ML estimates for possibly hypothetical materials (not simulated directly):

Y₃Au₂ deposited on 4H-SiC(0001) by ML-r2SCAN with HSE06 band edges (remark: this method failed a lab check) → Φ_Bn 1.18 eV
Pm-3m LaZn(110) on R3m InGaZnO4(11-20) by ML-r2SCAN+rVV10 with HSE06 band edges (remark: this method failed a lab check) → Φ_Bn -0.18 eV
a-Ga–Ge–Se (11 at.% Ga, 28 at.% Ge and 61 at.% Se) by ML-r2SCAN with HSE06's shift (remark: a learned potential made the glass; this method failed a lab check) → predicted optical band gap (Tauc) 1.44 eV
a-Ta₀.₅₂Nb₀.₂₇Al₀.₂₁Ox by ML-r2SCAN with HSE06's shift (remark: a learned potential made the glass; this method failed a lab check) → predicted optical band gap (Tauc) 4.45 eV